* Se6H6CdBi8O4 (space group C2/c): ML-r²SCAN+rVV10 Poisson ratio 0.294
* Mn$_{20}$Al$_{6}$Zn$_{45}$Ga$_{9}$ (space group P6$_{3}$/mmc): ML-r²SCAN Poisson ratio 0.259
* AlZn6Cu4Ir3 (space group P-1): ML-r²SCAN Poisson ratio 0.341
* BaCd(BO3)Cl (space group Cm): ML-r²SCAN Poisson ratio 0.339
* TeIr$_{6}$As$_{4}$ (space group P-6m2): ML-r²SCAN Poisson ratio 0.367
* Lu4C3 (space group I-43d): ML-r²SCAN Poisson ratio 0.272
* ScGaTa$_{2}$ (space group Pnma): ML-r²SCAN Poisson ratio 0.312
* Ni$_{2}$SiTe$_{3}$ (space group Cc): ML-r²SCAN+rVV10 Poisson ratio 0.291
* PrOsAsO (space group P4/nmm): ML-r²SCAN Poisson ratio 0.300
* Hf$_{2}$MoRu$_{3}$ (space group P4/mmm): ML-r²SCAN Poisson ratio 0.330
* Cu$_{2}$InO$_{3}$ (space group Cc): ML-r²SCAN+rVV10 Poisson ratio 0.391
* CsNd16As6Br3O32 (space group P-1): ML-r²SCAN Poisson ratio 0.293
* Ni$_{2}$ZnGe$_{3}$ (space group Fd-3m): ML-r²SCAN Poisson ratio 0.354
* NiHf$_{6}$Te$_{8}$ (space group R-3): ML-r²SCAN Poisson ratio 0.243
* Mg$_{9}$Al$_{3}$Co$_{2}$Cu$_{4}$ (space group P1): ML-r²SCAN Poisson ratio 0.247
* ZrSc$_{8}$V$_{2}$Ge$_{2}$W$_{4}$Au$_{6}$ (space group Pm): ML-r²SCAN Poisson ratio 0.316
* K$_{4}$Mg$_{2}$FeS$_{14}$ (space group R3): ML-r²SCAN Poisson ratio 0.274
* K$_{6}$BaCa$_{2}$Pd$_{9}$ (space group Cccm): ML-r²SCAN Poisson ratio 0.313
* C12B11Br2CuN3 (space group P21): ML-r²SCAN+rVV10 Poisson ratio 0.232
* HfIrGe (space group F-43m): ML-r²SCAN Poisson ratio 0.385
* Mg$_{6}$PtGa$_{2}$ (space group P4/mmm): ML-r²SCAN Poisson ratio 0.284
* SnTi$_{3}$Bi (space group C2/m): ML-r²SCAN Poisson ratio 0.270
* TmNiAl$_{2}$ (space group Cmcm): ML-r²SCAN Poisson ratio 0.236
* Sr$_{2}$Ni$_{2}$N$_{3}$Sn (space group Cm): ML-r²SCAN Poisson ratio 0.299
* Sc2Ga15Si5Ag6 (space group Cmcm): ML-r²SCAN Poisson ratio 0.329
* Ge6TeSe2S3 (space group P-42m): ML-r²SCAN+rVV10 Poisson ratio 0.257
* Rh$_{3}$RuGa$_{4}$ (space group Pmmm): ML-r²SCAN Poisson ratio 0.305
* Te$_{5}$H$_{11}$SrNO$_{6}$ (space group Cc): ML-r²SCAN+U+rVV10 Poisson ratio 0.290
* Co13Si10SbP4 (space group I4/mmm): ML-r²SCAN Poisson ratio 0.279
* RbCl$_{2}$F$_{7}$ (space group P-1): ML-r²SCAN Poisson ratio 0.330
* Fe$_{3}$CoSi$_{4}$ (space group P3): ML-r²SCAN Poisson ratio 0.251
* Ta$_{6}$Nb$_{8}$Al$_{6}$V$_{11}$ (space group Cm): ML-r²SCAN Poisson ratio 0.327